Estimates for ideal, clean interfaces

ML-estimated r²SCAN+rVV10 predicts that Fd-3m LaRu2(100) on I41/amd TiO2(112) (remark: this method failed a lab check: work of separation) has a work of separation of 2.03 J/m². ML-estimated r²SCAN+rVV10 gives orthorhombic BaAg₂ (011) deposited on cubic TbHg (111) a work of separation of 1.52 J/m². ML-estimated r²SCAN+rVV10 predicts that trigonal Sc₂C (0001) deposited on cubic YP (100) has a work of separation of 1.91 J/m². ML-estimated r²SCAN+rVV10 gives cubic NaCl (110) deposited on cubic BaF₂ (111) a work of separation of 0.39 J/m². ML-estimated r²SCAN+rVV10 gives cubic CdSe (100) deposited on orthorhombic Na₃AgO₂ (110) a work of separation of 1.05 J/m². ML-estimated r²SCAN+rVV10 predicts that tetragonal Ca₄As₂O (001) deposited on cubic PbTiO₃ (100) has a work of separation of 1.1 J/m². ML-estimated r²SCAN+rVV10 gives the CaO (001)–Pb (111) interface (remark: this method failed a lab check: a work of adhesion's change between two substrates) a work of separation of 0.48 J/m². ML-estimated r²SCAN+rVV10 predicts that orthorhombic Pd₃Te₂ (010) deposited on tetragonal ZrO₂ (100) (remark: this method failed a lab check: work of separation) has a work of separation of 0.85 J/m².